Machine-learning estimates, not calculations

We ran ML-r2SCAN+rVV10 on P-4m2 CdZnTe2(001) [zincblende (100)] on F-43m CdSe(110) and found that its work per unit area to separate the interface into two free surfaces is 0.43 J/m2.
When NdB6(111) [Pm-3m] on top of TmTl(111) [Pm-3m] is calculated with ML-r2SCAN+rVV10, the work per unit area to separate the interface into two free surfaces is 1.8 J/m2.
We ran ML-r2SCAN+rVV10 on CdSnAs2(110) [I-42d] on top of CuGaTe2(110) [I-42d] and found that its work per unit area to separate the interface into two free surfaces is 1.14 J/m2.
We ran ML-r2SCAN+rVV10 on Im-3m Cr(111) on Fm-3m Pt(111) and found that its work per unit area to separate the interface into two free surfaces is 5.31 J/m2.